Q: What does ML-DFT-HSE06 give for the O4 Sr2 Th1 (211) surface [Pbam, No. 55] (from the bulk band edges)?
A: The IP is 5.04 eV.

Q: What does ML-DFT-r2SCAN give for the (100) surface of Rb2Sr3Si2O9 [P1] (from the bulk band edges)?
A: The IP is 4.29 eV.

Q: What does ML-r2SCAN+U give for the (001) surface of Ca2ZnAl2Si3O12(OH) [P21/m] (from the bulk band edges)?
A: The IP is 6.96 eV.

Q: What does ML-DFT-HSE06 give for the C₁₄H₂₆Mn₂N₄O₁₀ (11-1) surface [P-1, No. 2] (from the bulk band edges)?
A: The IP is 5.95 eV.